formula & space group & case & theory & ionization energy [eV] \\
\hline
cubic O3 Sb1 Sc3(100) slab & I4$_1$32 & - & ML-r2SCAN & 3.37 \\
rhombohedral Ba2 Ga1 Nb1 O6(01-18) slab & R-3m & - & ML-r2SCAN & 5.56 \\
monoclinic Ga2 I3 Tl1(013) slab & P2$_1$/m & - & ML-r2SCAN+rVV10 & 5.35 \\
Rb5K2Ag8V5O20 & C2 & (100) surface & ML-r2SCAN & 4.68 \\